Surrogate-model predictions

surrogate r2SCAN+rVV10 gives Pa-3 MgTe2(110) on F-43m TiNiSn(110) a work of interfacial separation of 2.1 J m-2. surrogate r2SCAN+rVV10 predicts that hexagonal Ta2GaC(0001)/413 MAX phase AlTi4N3(0001) has a work of interfacial separation of 6.1 J m-2. surrogate r2SCAN+rVV10 gives cubic TaN(100)/cubic Co2MnSi(110) a work of interfacial separation of 3.1 J m-2. surrogate r2SCAN+rVV10 predicts that AlB2-type YSi2(10-11)/monoclinic Pt3Si(10-1) has a work of interfacial separation of 3 J m-2. surrogate r2SCAN+rVV10 gives the interface between Ca(111) and Mo-terminated SrMoO3(001) (remark: this method has passed no lab check, and failed one on pairs that react) a work of separation (WoS) of 2.1 J m-2. surrogate r2SCAN+rVV10 predicts that tetragonal Ir3Si(001)/cubic ThN(100) has a work of interfacial separation of 3.9 J m-2. surrogate r2SCAN+rVV10 gives α2-Ti3Al(0001)/antifluorite Na2Te(110) (remark: this method failed a lab check: work of separation) a work of interfacial separation of 1.1 J m-2. surrogate r2SCAN+rVV10 predicts that WC-type ZrTe(10-10)/rhombohedral PdCoO2(0001) has a work of interfacial separation of 2.6 J m-2. surrogate r2SCAN+rVV10 predicts that A15 Nb3Au(100)/cementite-type Cr3C(011) has a work of interfacial separation of 4.8 J m-2. surrogate r2SCAN+rVV10 predicts that hexagonal AuSn(10-11)/tetragonal TeO2(101) (remark: this method failed a lab check: work of separation) has a work of interfacial separation of 0.6 J m-2. surrogate r2SCAN+rVV10 gives hexagonal LiPd(10-11)/fcc Ni(110) a work of interfacial separation of 3.2 J m-2. surrogate r2SCAN+rVV10 gives orthorhombic PtGe(101)/orthorhombic Nb2B3(010) a work of interfacial separation of 3.8 J m-2.